Output of a DFT surrogate for known or invented materials (not first-principles results)

GaGe (Pnma), Ge and Ga on each other's sites, charge: 0 by ML-DFT-r2SCAN => ΔE for site exchange of a nearby atom pair 0.58 eV
TiRh3 (P63/m), Rh and Ti on each other's sites, charge: 0 by ML-DFT-r2SCAN => ΔE for site exchange of a nearby atom pair 1.53 eV
Cs2NiP2S6 (P21/c), Ni and P on each other's sites, charge: 0 by ML-DFT-r2SCAN => ΔE for site exchange of a nearby atom pair 2.75 eV
Be2 Ca4 O17 Sr9 W1 (R3m), interchange of one Be atom and one Ca atom, charge: 0 by ML-DFT-r2SCAN => ΔE for site exchange of a nearby atom pair 1.95 eV
Hg2 In6 P7 S2 Zn1 (Imm2), interchange of one P atom and one Hg atom, charge: 0 by ML-r2SCAN+rVV10 => ΔE for site exchange of a nearby atom pair 1.68 eV
Zr5Ta2Nb3Si5 (P4/m), Zr and Nb on each other's sites, charge: 0 by ML-DFT-r2SCAN => ΔE for site exchange of a nearby atom pair 0.37 eV
Ag1 Cu7 (Fm-3m), interchange of one Ag atom and one Cu atom, charge: 0 by ML-DFT-r2SCAN => ΔE for site exchange of a nearby atom pair -0.14 eV
Eu1 F1 Mo1 O4 (P2<sub>1</sub>/c), interchange of one Eu atom and one Mo atom, charge: 0 by ML-DFT-r2SCAN => ΔE for site exchange of a nearby atom pair 4.96 eV
Ba2 Cu1 Fe1 O3 S1 (P4/nmm), interchange of one Cu atom and one Fe atom, charge: 0 by ML-DFT-r2SCAN => ΔE for site exchange of a nearby atom pair 2.07 eV
Bi2 Mo2 O9 (Pbcn), interchange of one Bi atom and one Mo atom, charge: 0 by ML-DFT-r2SCAN => ΔE for site exchange of a nearby atom pair 2.92 eV
Mo1 Nb3 (Pm-3n), interchange of one Mo atom and one Nb atom, charge: 0 by ML-DFT-r2SCAN => ΔE for site exchange of a nearby atom pair -0.01 eV
As2 Hg4 O7 (Pnma), interchange of one Hg atom and one As atom, charge: 0 by ML-DFT-r2SCAN => ΔE for site exchange of a nearby atom pair 3.44 eV
Ge1 Ni1 O3 (C222<sub>1</sub>), interchange of one Ge atom and one Ni atom, charge: 0 by ML-r2SCAN+U => ΔE for site exchange of a nearby atom pair 2.45 eV
SrMg5In6 (Cmmm), Sr and In on each other's sites, charge: 0 by ML-DFT-r2SCAN => ΔE for site exchange of a nearby atom pair 0.99 eV
Mo3 Nb1 Ti2 (Cmmm), interchange of one Mo atom and one Nb atom, charge: 0 by ML-DFT-r2SCAN => ΔE for site exchange of a nearby atom pair -0.27 eV
Cs1 P2 Rh2 (C2/m), interchange of one P atom and one Rh atom, charge: 0 by ML-r2SCAN+rVV10 => ΔE for site exchange of a nearby atom pair 3.34 eV
Cu1 Rh1 Zr4 (Cmmm), interchange of one Rh atom and one Cu atom, charge: 0 by ML-DFT-r2SCAN => ΔE for site exchange of a nearby atom pair 0.18 eV
Ba1 Cu1 Mn1 Se3 (Cmcm), interchange of one Se atom and one Ba atom, charge: 0 by ML-DFT-r2SCAN => ΔE for site exchange of a nearby atom pair 3.47 eV
As2 Pa1 (P4/nmm), interchange of one Pa atom and one As atom, charge: 0 by ML-DFT-r2SCAN => ΔE for site exchange of a nearby atom pair 4.16 eV
Ca2 Co1 Fe1 N1 O3 (P4/nmm), interchange of one Co atom and one Ca atom, charge: 0 by ML-DFT-r2SCAN => ΔE for site exchange of a nearby atom pair 3.04 eV
Gd3 O12 Sc5 (Ia-3d), interchange of one Gd atom and one Sc atom, charge: 0 by ML-DFT-r2SCAN => ΔE for site exchange of a nearby atom pair 1.12 eV
Ba2V2O7 (P-1), Ba and V on each other's sites, charge: 0 by ML-DFT-r2SCAN => ΔE for site exchange of a nearby atom pair 5.35 eV
Pd1 Y1 Zn1 (Cmcm), interchange of one Pd atom and one Zn atom, charge: 0 by ML-DFT-r2SCAN => ΔE for site exchange of a nearby atom pair 0.77 eV
Na6OTe2 (P-3m1), Na and Te on each other's sites, charge: 0 by ML-DFT-r2SCAN => ΔE for site exchange of a nearby atom pair 4.18 eV
Ca2 Ga1 In8 (P4/mmm), interchange of one Ca atom and one Ga atom, charge: 0 by ML-DFT-r2SCAN => ΔE for site exchange of a nearby atom pair 1.11 eV
Co2 Ge2 La1 (I4/mmm), interchange of one Co atom and one Ge atom, charge: 0 by ML-DFT-r2SCAN => ΔE for site exchange of a nearby atom pair 2.26 eV
Ru3 V2 (I4/mmm), interchange of one Ru atom and one V atom, charge: 0 by ML-DFT-r2SCAN => ΔE for site exchange of a nearby atom pair 0.43 eV
BiPS<sub>4</sub> (bismuth tetrathiophosphate) (P-1), interchange of one P atom and one S atom, charge: 0 by ML-r2SCAN+rVV10 => ΔE for site exchange of a nearby atom pair 3.21 eV
Mn1 P5 Si3 (P1), interchange of one P atom and one Mn atom, charge: 0 by ML-r2SCAN+rVV10 => ΔE for site exchange of a nearby atom pair 2.89 eV
PrZnGa (P63/mmc), Ga and Zn on each other's sites, charge: 0 by ML-DFT-r2SCAN => ΔE for site exchange of a nearby atom pair 0.14 eV
Al4 Cd1 P4 S1 (R3m), interchange of one Al atom and one Cd atom, charge: 0 by ML-DFT-r2SCAN => ΔE for site exchange of a nearby atom pair 0.35 eV
RuAsP3 (P1), As and P on each other's sites, charge: 0 by ML-DFT-r2SCAN => ΔE for site exchange of a nearby atom pair 0.16 eV